Estimates from a network trained on simulations for possibly hypothetical materials

ML-HSE predicts that NpH3CAsO5 (space group No. 2) has an electronic permittivity of 3.11.
ML-r2SCAN+U and PBEsol+U gives Ba2 Hf1 O4 (space group No. 15) an electronic permittivity of 4.23.
ML-HSE predicts that MnPtO4 (space group P63mc) has an electronic permittivity of 7.92.
ML-r2SCAN+U and HSE06 gives Cs8 Fe3 K1 O14 Sb2 (space group No. 73) an electronic permittivity of 3.22.
ML-r2SCAN and r2SCAN+rVV10 gives Al1 La3 Se6 (space group No. 36) an electronic permittivity of 6.24.
ML-r2SCAN+U and HSE06 gives FeMnO4·H2O (space group No. 2) an electronic permittivity of 5.25.
ML-r2SCAN and r2SCAN+rVV10 gives Ca2 Ga6 Se12 Sr1 (space group No. 82) an electronic permittivity of 6.17.
ML-r²SCAN predicts that beryllium monosulfide (space group No. 109) has an electronic permittivity by r2SCAN of 4.88.